SrNiZnIn (R3m) by ML-DFT-r2SCAN (remark: probably metallic, and in good metals electrons carry most of the heat) → κph,min 0.530 W/(m K)
Mn-Ni compound MnNi₅ (Cmmm) by ML-DFT-r2SCAN (remark: probably metallic, and in good metals electrons carry most of the heat) → κph,min 1.45 W/(m K)
MnNiGe (manganese nickel germanide) (P3m1) by ML-DFT-r2SCAN (remark: probably metallic, and in good metals electrons carry most of the heat) → κph,min 1.02 W/(m K)
Sm₂SiSO₄ (P-1) by ML-DFT-r2SCAN → κph,min 1.05 W/(m K)
Mg-Sc-Zn-Ni compound Mg₁₆ScZn₆Ni₁₄ (I-43m) by ML-DFT-r2SCAN (remark: probably metallic, and in good metals electrons carry most of the heat) → κph,min 1.03 W/(m K)
La-Y compound LaY₄ (Immm) by ML-DFT-r2SCAN (remark: probably metallic, and in good metals electrons carry most of the heat) → κph,min 0.419 W/(m K)
Ba-Al-In-Ni compound Ba₂Al₇In₃Ni₅ (P4/mbm) by ML-DFT-r2SCAN (remark: probably metallic, and in good metals electrons carry most of the heat) → κph,min 0.828 W/(m K)
PtGe₃Al₄ (P4/mmm) by ML-DFT-r2SCAN (remark: probably metallic, and in good metals electrons carry most of the heat) → κph,min 0.806 W/(m K)